- interface of InAs0.875P0.125 with In0.5Al0.5As on In0.375Al0.625As(001): ML-HSE06+SOC (remark: this method failed a lab check) barrier height for electrons going from the first layer to the second layer 0.66 eV
- interface of AlAs0.625P0.375 with In0.9375Al0.0625As0.3125P0.6875 on In0.25Ga0.75As(001): ML-HSE06+SOC (remark: this method failed a lab check) barrier height for electrons going from the first layer to the second layer -0.19 eV
- interface of Si0.71875Ge0.28125 with Si0.90625Sn0.09375 on Si0.25Ge0.75(001): ML-HSE06+SOC (remark: this method failed a lab check) barrier height for electrons going from the first layer to the second layer -0.02 eV
- Al0.1875Ga0.8125N/In0.0625Ga0.9375N on Al0.1875Ga0.8125N(0001): ML-HSE06+SOC (remark: this method failed a lab check) barrier height for electrons going from the first layer to the second layer -0.40 eV
- interface of Si0.75Ge0.25 with Si on GaAs(110): ML-HSE06+SOC (remark: this method failed a lab check) barrier height for electrons going from the first layer to the second layer -0.14 eV
- interface of GaP with AlAs on GaAs(001): ML-HSE06+SOC (remark: this method failed a lab check) barrier height for electrons going from the first layer to the second layer 0.06 eV
- interface of Al0.625Ga0.375As0.5P0.5 with GaAs0.75P0.25 on GaAs(001): ML-HSE06+SOC (remark: this method failed a lab check) barrier height for electrons going from the first layer to the second layer 0.08 eV
- interface of Al0.5Ga0.5As0.125Sb0.875 with In0.8125Al0.1875As on InP(001): ML-HSE06+SOC (remark: this method failed a lab check) barrier height for electrons going from the first layer to the second layer -0.88 eV